## film of NbPt₂ on InAs(110)
ML-r2SCAN results
interface energy: 1.0 J/m²

## AgCuVO₄ (Pnma, #62)
ML-HSE06 results
electronic permittivity: 4.8